Estimates, from a fitted model

# ML-estimated fundamental band gap [eV]; ML-estimated volume per atom [Å³ per atom]; ML-estimated Young's modulus [GPa]
Ga0.61As1.39S0.3: 1.36 22.4 75
CoC1.85Hf0.15S2N2: 2.95 17.68 32.4
KNa2SbS3: 2.64 26.2 28.1
In3GaBi3S10: 1.61 24.0 52
TlLaSe3: 1.30 28.6 47.9
Cs3Tb2GdTe6: 2.15 39.5 38.0
GaFeS: 0.73 15.94 121
P0.99As0.01: 0.40 19.79 48.9
In0.9Ga0.1As: 0.48 27.3 73
Sc1.5In0.5O3: 5.14 12.12 215
In0.5Al0.5As: 1.56 25.0 86
LiGeAsS4: 2.44 22.4 31.5
Cs1.6Rb0.4NaHoCl6: 6.81 31.2 26.6
Zn0.3006Cd0.7014Te0.97Sb0.028: 1.63 31.8 43.8
F-43m Al0.135Ga0.365In0.485Li0.015P: 2.06 22.7 102
ReSeO4: 2.83 15.88 30.5